formula  symmetry  theory  ε′(633 nm)
lanthanum hafnium zinc germanide La8Hf3Zn4Ge  Cmcm  ML-r²SCAN+rVV10  -6.2
holmium iridium germanide Ho2Ir3Ge5  Ibam  ML-r2SCAN  6.4
lead actinium selenide PbAc4Se3  I4/mmm  ML-r²SCAN+rVV10  2.9
Ag5Ga7  Pmm2  ML-r2SCAN  -30.1
Zr-In-Ir-Rh compound Zr4In5Ir9Rh10  Fm-3m  ML-r2SCAN  -0.1
Rh-Zn compound RhZn5  Pmmn  ML-r2SCAN  -6.0
manganese copper antimonide Mn4Cu5Sb  P-1  ML-r2SCAN  -2.3
DyRu4B4  P42/nmc  ML-r2SCAN  7.0
Ti5CN3  P1  ML-r2SCAN  -2.2
hafnium iron germanide HfFeGe2  Pbam  ML-r2SCAN  5.7
BaLaNd2HfP5  P-6m2  ML-r2SCAN  8.0
ZrMnCo3B4  P-3m1  ML-r2SCAN  0.5
strontium iron gallium germanide Sr2FeGa4Ge3  P-4m2  ML-r2SCAN  2.6
Y2GaAl2Zn  P-6m2  ML-r2SCAN  0.3
Ba3Zn2Sb4  C2/m  ML-r²SCAN+rVV10  16.3
La-Pt-Au compound La8PtAu2  C2/m  ML-r2SCAN  -12.1